Predictions of a model fitted to DFT:

## La3GdO6 (space group C2)
ML-r²SCAN results
m*_DOS (electrons): 0.55 m_0

## FeRb4Se12 (space group P-1)
ML-r2SCAN+U results
m*_DOS (electrons): 3.3 m_0

## K6TeO6 (space group R-3)
ML-r²SCAN results
m*_DOS (electrons): 0.47 m_0

## C6H3ClF5N (space group P-1)
ML-r2SCAN+rVV10 results
m*_DOS (electrons): 5.7 m_0

## NpAgRb2I6 (space group Fm-3m)
ML-r2SCAN+rVV10 results
m*_DOS (electrons): 10.1 m_0

## SnAg4CeO6 (space group C2/m)
ML-r²SCAN results
m*_DOS (electrons): 6.8 m_0

## Sm4Na5Si4O16F (space group I-4)
ML-r²SCAN results
m*_DOS (electrons): 0.51 m_0

## Sr2SF2 (space group Fddd)
ML-r2SCAN+rVV10 results
m*_DOS (electrons): 0.59 m_0

## C9H6N6 (space group P-1)
ML-r2SCAN+rVV10 results
m*_DOS (electrons): 5.5 m_0

## CoZnCa30O32 (space group P4/mmm)
ML-r2SCAN+U results
m*_DOS (electrons): 5.4 m_0

## O18H28N2Si2 (space group P-1)
ML-r2SCAN+rVV10 results
m*_DOS (electrons): 0.58 m_0

## CrSr3N4 (space group P4/nmm)
ML-r²SCAN results
m*_DOS (electrons): 1.64 m_0

## RhSrF6 (space group Fm-3m)
ML-r²SCAN results
m*_DOS (electrons): 9.7 m_0

## PbSrCs2Cl6 (space group Fm-3m)
ML-r2SCAN+rVV10 results
m*_DOS (electrons): 1.84 m_0

## FeCsClO6 (space group P312)
ML-r²SCAN results
m*_DOS (electrons): 8.2 m_0

## BaNa4Si2Se6 (space group C2)
ML-r²SCAN results
m*_DOS (electrons): 1.33 m_0

## Na3K3P2S8 (space group P1)
ML-r²SCAN results
m*_DOS (electrons): 1.32 m_0

## KLa(SO4)2·H2O (space group P3221)
ML-r²SCAN results
m*_DOS (electrons): 35 m_0

## KRhTe2 (space group P63mc)
ML-r2SCAN+rVV10 results
m*_DOS (electrons): 1.00 m_0

## RbYTe2 (space group P3m1)
ML-r2SCAN+rVV10 results
m*_DOS (electrons): 1.61 m_0

## Pb3Cs2S4 (space group C2/m)
ML-r2SCAN+rVV10 results
m*_DOS (electrons): 0.84 m_0

## TiNa2F5 (space group P21/c)
ML-r²SCAN results
m*_DOS (electrons): 24.7 m_0

## C2H10N2O8P2Zn2 (space group C2/c)
ML-r2SCAN+rVV10 results
m*_DOS (electrons): 0.69 m_0

## Cs2HfB2O6 (space group R-3m)
ML-r²SCAN results
m*_DOS (electrons): 0.90 m_0